# Surrogate-model predictions for materials that may not exist

We ran ML-r2SCAN+U on Mn2InGaF12 (space group C2/c, #15) (temperature: 300 K) and found that its CV per unit volume is 2.69 MJ/(m³ K).

When YGaO3 (space group Pnma, #62) (temperature: 300 K) is calculated with ML-r2SCAN, the CV per unit volume is 2.96 MJ/(m³ K).

When Mg7Zn2CdNi2O12 (space group P3m1, #156) (temperature: 300 K) is calculated with ML-r2SCAN, the CV per unit volume is 3.24 MJ/(m³ K).

When SrGa2P2 (space group P63/mmc, #194) (temperature: 300 K) is calculated with ML-r2SCAN, the CV per unit volume is 1.69 MJ/(m³ K).